Surrogate-model predictions

Within estimated HSE06 hybrid DFT, B on C's site next to interstitial Cu in C [Fd-3m] is found to have a complex binding energy (positive if bound) for Fermi energy at the conduction band edge of -0.39 eV.

Ta on Ga's site next to a vacancy of Ga in wurtzite GaN [P63mc] was studied in ML-estimated HSE06 hybrid DFT, where its complex binding energy (positive if bound) for Ta_Ga²⁺ + V_Ga⁻ → (Ta_Ga-V_Ga)⁺ equals 1.88 eV.

Within ML-predicted HSE06 hybrid DFT, a pair made of a Zr vacancy and a Mg dopant on a Hf site in HZO [Pc] (modeled as an ordered alloy) (remark: shallow levels aren't counted) is found to have a (0/-) charge transition level above the VBM of 1.36 eV.

B on Hf's site next to Mg on Hf's site in monoclinic HfO2 [P21/c] was studied in ML-predicted HSE06 hybrid DFT, where its complex binding energy (positive if bound) for B_Hf⁻ + Mg_Hf⁰ → (B_Hf-Mg_Hf)⁻ equals 1.28 eV.

Within ML-HSE06 hybrid DFT, Cl on C's site next to interstitial Na in 4H-SiC [P63mc] is found to have a complex binding energy (positive if bound) for neutral defects of 1.47 eV.

Vacancy-mediated N diffusion on the F sublattice in fluorite-type calcium fluoride (q = -1) was studied in surrogate r2SCAN meta-GGA, where its migration barrier equals 1.51 eV.

Within estimated HSE06 hybrid DFT, a pair made of a Sb dopant on a B site and a S dopant on a N site in zinc-blende boron nitride is found to have a complex binding energy (positive if bound) for S_N⁺ + Sb_B²⁻ → (S_N-Sb_B)⁻ of 2.52 eV.

Ba on Si's site next to F on O's site in alpha-quartz SiO2 [P3221] was studied in surrogate HSE06 hybrid DFT (remark: shallow levels aren't counted), where its (0/-) charge transition level above the VBM equals 2.29 eV.

Mn migration by the interstitial mechanism in SnO2 [P42/mnm] (rutile, charge +4) was studied in ML-HSE06 hybrid DFT, where its migration barrier equals 0.99 eV.

A pair made of a Mn dopant on a Ti site and a Ga dopant on a Ti site in anatase titania was studied in surrogate HSE06 hybrid DFT, where its complex binding energy (positive if bound) for Ga_Ti⁻ + Mn_Ti²⁺ → (Ga_Ti-Mn_Ti)⁺ equals 0.34 eV.

A pair made of a Ta dopant on an Al site and a Nb dopant on an Al site in theta-aluminum oxide [C2/m] was studied in surrogate HSE06 hybrid DFT (remark: shallow levels aren't counted), where its (0/-) charge transition level above the VBM equals 5.96 eV.

Within ML-predicted HSE06 hybrid DFT, S on N's site next to Zr on Si's site in beta-Si3N4 [P63/m] is found to have a complex binding energy (positive if bound) for Fermi energy at the valence band edge of 0.17 eV.

Within ML-predicted HSE06 hybrid DFT, a pair made of O at an interstitial site and Ge on the Si site in zinc-blende SiGe [F-43m] (modeled as an ordered alloy) is found to have a complex binding energy (positive if bound) for Ge_Si⁰ + O_i⁰ → (Ge_Si-O_i)⁰ of 0.06 eV.

A pair made of Cu at an interstitial site and C at an interstitial site in silicon was studied in surrogate HSE06 hybrid DFT, where its complex binding energy (positive if bound) for neutral defects equals 1.4 eV.

A pair made of C at an interstitial site and a Se dopant on an O site in beta-gallium(III) oxide [C2/m] was studied in ML-estimated HSE06 hybrid DFT (remark: shallow levels aren't counted), where its (+/0) charge transition level above the VBM equals 3.25 eV.

A pair made of a Re dopant on a Zr site and a Ca dopant on a Zr site in monoclinic zirconium dioxide was studied in surrogate HSE06 hybrid DFT, where its complex binding energy (positive if bound) for Ca_Zr²⁻ + Re_Zr⁺ → (Ca_Zr-Re_Zr)⁻ equals 0.59 eV.

Within ML-predicted HSE06 hybrid DFT, interstitial Se diffusion in rhombohedral yttrium oxyfluoride (q = 0) is found to have a migration barrier of 1.21 eV.

A pair made of a Ti dopant on a Ga site and a Sr dopant on a Ga site in gallium(III) arsenide was studied in ML-HSE06 hybrid DFT, where its complex binding energy (positive if bound) for Sr_Ga⁻ + Ti_Ga⁰ → (Sr_Ga-Ti_Ga)⁻ equals 0.11 eV.

Within ML-predicted HSE06 hybrid DFT, a pair made of an O dopant on a N site and a Fe dopant on an Al site in aluminum nitride (remark: shallow levels aren't counted) is found to have a (+/0) charge transition level above the VBM of 2.34 eV.

A pair made of an O dopant on a S site and a F dopant on a S site in 2H-tungsten disulphide was studied in ML-predicted HSE06 hybrid DFT, where its complex binding energy (positive if bound) for F_S⁺ + O_S⁰ → (F_S-O_S)⁺ equals 0.32 eV.

Within ML-estimated HSE06 hybrid DFT, a pair made of a Mg dopant on a Be site and a K dopant on a Be site in wurtzite beryllia is found to have a complex binding energy (positive if bound) for neutral defects of 0.49 eV.

Within ML-estimated HSE06 hybrid DFT, vacancy-mediated Se diffusion on the O sublattice in rutile germania (q = 0) is found to have a migration barrier of 4 eV.

Within surrogate HSE06 hybrid DFT, a pair made of a Li dopant on a Mg site and a C dopant on a Mg site in magnesia is found to have a complex binding energy (positive if bound) for C_Mg²⁻ + Li_Mg⁻ → (C_Mg-Li_Mg)³⁻ of -0.28 eV.

Within ML-predicted HSE06 hybrid DFT, interstitial Pd diffusion in zinc telluride (q = +1) is found to have a migration barrier of 0.28 eV.